To the reader: each result here is what a machine-learned model estimates the named functional would give, not a calculation or measurement. Some random noise has been added.

Using ML-estimated r²SCAN, we find that the relaxed film-substrate work of separation for the Au(111)/C49-type TiSi2(010) interface with 1.4e15 atoms/cm² of O (remark: not checked against measurements) is 1.0 J/m2.
What does ML-estimated HSE06 give for the binding energy (positive if they attract) (between neutral defects) of a pair made of vanadium in an interstitial position and lithium in an interstitial position in C (Fd-3m)? 3.21 eV.
For the binding energy for neutral defects (isolated defects minus complex) of a Ga vacancy defect neighboring vanadium in an interstitial position in CuAu-I ordered In0.5Ga0.5As (P-4m2, no. 115, chemically ordered alloy), ML-estimated HSE06 yields 3.91 eV.
Question: For the ScSn2/Si(110) interface with an interstitial Zr atom (remark: an idealized interface), what is the segregation energy (negative when the best interface site is more stable than a site inside the semiconductor) in ML-estimated r²SCAN? Answer: about -1.7 eV.
For Y on Si's site next to interstitial Ni in zinc-blende SiGe (F-43m, an ordered alloy), the association energy for neutral pair from neutral constituents (energy released on pairing) expected from ML-estimated HSE06 is 1.7 eV.
This section concerns Co_i-Bi_Cd in cubic CdTe, whose pairing energy for neutral pair from neutral constituents (energy released on pairing) in ML-estimated HSE06 is 1.45 eV.
For the relaxed work of separation (cost per unit area of detaching the film, with the impurity on the more favourable face) for ThO2(110) covered first with C at a coverage of 0.53 ML and then with TiN(001) (remark: this method failed a lab check: a work of adhesion's change between two substrates), the ML-estimated r²SCAN+rVV10 value is 0.5 J/m2.
The binding energy (positive if they attract) (between neutral defects) obtained with ML-estimated HSE06 for a substitutional Zn impurity paired with vanadium at an interstitial site in Si is 2.08 eV.
